Formula, Method, Remark, Interfacial cleavage energy [J/m2]
Pd(111) on Nb2C(01−12) (anti-CdI2 structure), ML-r2SCAN+rVV10, this method failed a lab check, 4.24
Re(0001)/zircon-structured ScPO4(100) stack, ML-r2SCAN+rVV10, this method failed a lab check, 0.87
Ag(001)/SiC(10−10) (4H type) stack, ML-r2SCAN+rVV10, this method failed a lab check, 2.10
Rh(001) on SrVO3(110) (cubic perovskite structure), ML-r2SCAN+rVV10, this method failed a lab check, 1.75
Ba(110)/rutile-structured IrO2(100) stack, ML-r2SCAN+rVV10, this method failed a lab check, 3.70
Ta(110)/MnP-structured PtSi(011) stack, ML-r2SCAN+rVV10, this method failed a lab check, 3.86
AgMg(110)/B-terminated CuAl2-structured W2B(001) stack, ML-r2SCAN+rVV10, this method failed a lab check, 2.50
Nb(110) on La2SiO5(−101) (X1 oxyorthosilicate structure), ML-r2SCAN+rVV10, this method failed a lab check, 1.43